GeTeSe glass (atomic ratio Ge:Te:Se = 37:35:28) by ML-r²SCAN+rVV10 (remark: a learned potential made the glass) => density 4.95 g/cm³
amorphous Si59B35Ge6 oxide by ML-r²SCAN+rVV10 (remark: a learned potential made the glass) => density 2.18 g/cm³
Sn–Ta–Y–In–O glass (25.8 at.% Sn, 4.3 at.% Ta, 1.7 at.% Y, 1.3 at.% In and 66.9 at.% O) by ML-r²SCAN+rVV10 (remark: a learned potential made the glass) => density 6.74 g/cm³
GeAsS glass (atomic ratio Ge:As:S = 24:53:23) by ML-r²SCAN+rVV10 (remark: a learned potential made the glass) => density 4.25 g/cm³
Nb–Y–O glass (20.4 at.% Nb, 11.5 at.% Y and 68.2 at.% O) by ML-r²SCAN+rVV10 (remark: a learned potential made the glass) => density 4.89 g/cm³
In–Ge–Al–Ga–O glass (24.8 at.% In, 9.5 at.% Ge, 1.9 at.% Al, 1.9 at.% Ga and 61.9 at.% O) by ML-r²SCAN+rVV10 (remark: a learned potential made the glass) => density 6.07 g/cm³
Ge–Si–Ca–B–O glass (12.2 at.% Ge, 11.1 at.% Si, 8.1 at.% Ca, 5.5 at.% B and 63 at.% O) by ML-r²SCAN+rVV10 (remark: a learned potential made the glass) => density 3.12 g/cm³
GeSiTeS glass (atomic ratio Ge:Si:Te:S = 7:31:18:44) by ML-r²SCAN+rVV10 (remark: a learned potential made the glass) => density 2.75 g/cm³
amorphous Hf89Lu11 oxynitride with 50% N by ML-r²SCAN+rVV10 (remark: a learned potential made the glass) => density 10.08 g/cm³
amorphous Si86Ca14 oxide by ML-r²SCAN+rVV10 (remark: a learned potential made the glass) => density 2.38 g/cm³
B–Si–P–O glass (22 at.% B, 12.5 at.% Si, 2.2 at.% P and 63.4 at.% O) by ML-r²SCAN+rVV10 (remark: a learned potential made the glass) => density 2.05 g/cm³
SbTeSe glass (atomic ratio Sb:Te:Se = 22:57:21) by ML-r²SCAN+rVV10 (remark: a learned potential made the glass) => density 5.65 g/cm³
Nb–Ta–O glass (23.1 at.% Nb, 5.4 at.% Ta and 71.4 at.% O) by ML-r²SCAN+rVV10 (remark: a learned potential made the glass) => density 4.69 g/cm³
Ge–Te–Hf–O glass (14 at.% Ge, 13.7 at.% Te, 5.7 at.% Hf and 66.7 at.% O) by ML-r²SCAN+rVV10 (remark: a learned potential made the glass) => density 5.45 g/cm³
Al–Ge–Na–O glass (23.3 at.% Al, 10.9 at.% Ge, 6 at.% Na and 59.8 at.% O) by ML-r²SCAN+rVV10 (remark: a learned potential made the glass) => density 3.44 g/cm³
Sc–Ti–Zr–O glass (16.2 at.% Sc, 13 at.% Ti, 6.8 at.% Zr and 64 at.% O) by ML-r²SCAN+rVV10 (remark: a learned potential made the glass) => density 4.25 g/cm³